At the ML-r²SCAN level, Si0.67Ca0.21Mg0.12O1.67 glass (remark: a learned potential made the glass) shows a dielectric constant κ (static) of 6.46.